Machine-learning estimates, not calculations

At the ML-HSE06 level, Cl on Si's site next to Zn on C's site in 4H-SiC (P63mc) (remark: shallow levels aren't counted) shows a transition level above valence band (0/-1) of 2.21 eV. At the surrogate HSE06 level, Ta on Hf's site next to interstitial Fe in monoclinic HfO2 (P21/c) (remark: shallow levels aren't counted) shows a transition level above valence band (+3/+2) of 2.18 eV. At the ML-predicted HSE06 level, a complex of a Sb-for-Al substitution and a Si-for-N substitution in AlN (remark: shallow levels aren't counted) shows a transition level above valence band (+2/+1) of 1.13 eV.